Machine-learning estimates, not calculations

When orthorhombic V₃B₄(110) on cubic VTc(100) is calculated with surrogate r²SCAN+rVV10, the work of separation is 5.55 J/m². We ran surrogate r²SCAN+rVV10 on hexagonal ScB₂(112̄0) on trigonal Ag₂F(011̄1) and found that its work of separation is 2.65 J/m². We ran surrogate r²SCAN+rVV10 on Fd-3m TiW(111) [bcc (111)] on Im-3m Na(111) and found that its work of separation is 1.23 J/m². When tetragonal PdHg(101) on orthorhombic Nb₅B₆(010) is calculated with surrogate r²SCAN+rVV10, the work of separation is 3.33 J/m². We ran surrogate r²SCAN+rVV10 on Pd(111) on a Pd₂Si(112̄1) substrate (remark: this method has passed no lab check, and failed one on pairs that react) and found that its work of separation is 3.85 J/m². We ran surrogate r²SCAN+rVV10 on cubic ZrRh₃(110) on hexagonal Co(101̄0) and found that its work of separation is 4.46 J/m². We ran surrogate r²SCAN+rVV10 on Be(0001) on a LiCl(110) substrate (remark: this method failed a lab check: a work of adhesion's change between two substrates) and found that its work of separation is 0.31 J/m². When cubic ErSb(100) on tetragonal IrO₂(100) is calculated with surrogate r²SCAN+rVV10, the work of separation is 2.79 J/m².